Surrogate-model predictions (not calculations).

With ML-r2SCAN, quasi-harmonic to first order, we obtain for tetragonal Y4CBi2 [I4/mmm, #139] a mean linear thermal expansion at 300 K by r2SCAN of 13 10⁻⁶/K. With ML-DFT-r2SCAN, we obtain for tetragonal BaFe2Ge2 [I4/mmm, #139] a mean linear thermal expansion at 300 K of 14 ppm/K. With ML-DFT-r2SCAN, we obtain for monoclinic Ba2Sr4Y3Bi3Se15 [C2/m, #12] a mean linear thermal expansion at 300 K of 13 ppm/K. Calculations on Pr4Cu6Bi8As [R-3m] with ML-r2SCAN+rVV10 yield a mean linear thermal expansion at 300 K of 15 ppm/K.